# Machine-learning estimates for known or invented materials

- ZrNiAl3 (Pnma): ML-r²SCAN formation energy with spin-orbit coupling -0.59 eV/atom
- WS2Si6 (C222): ML-r²SCAN formation energy with spin-orbit coupling -0.20 eV/atom